Machine-learning estimates, not calculations

[ML-estimated r2SCAN+rVV10] Ti3AlN (110) on top of Ni2B (101): ideal work of separation (W_sep) = 4.55 J m⁻²
[ML-estimated r2SCAN+rVV10] Mg (10-10) on top of AgAlTe2 (101) (remark: this method failed a lab check: work of separation): ideal work of separation (W_sep) = 0.94 J m⁻²
[ML-estimated r2SCAN+rVV10] YGe (001) on top of SmRh (110): ideal work of separation (W_sep) = 2.15 J m⁻²
[ML-estimated r2SCAN+rVV10] I-42d MgGeAs2(100) on C2/c YNbO4(010): ideal work of separation (W_sep) = 0.58 J m⁻²
[ML-estimated r2SCAN+rVV10] Ba2Bi2O5 (100) on top of Ga4GeO8 (20-1): ideal work of separation (W_sep) = 1.24 J m⁻²
[ML-estimated r2SCAN+rVV10] P-6m2 WC(10-10) on Pm-3m YB6(111): ideal work of separation (W_sep) = 3.38 J m⁻²
[ML-estimated r2SCAN+rVV10] Cs2S (100) on top of WO3 (001): ideal work of separation (W_sep) = 0.68 J m⁻²
[ML-estimated r2SCAN+rVV10] Cu (110) on top of Bi4Te3 (10-11) (remark: this method failed a lab check: work of separation): ideal work of separation (W_sep) = 1.74 J m⁻²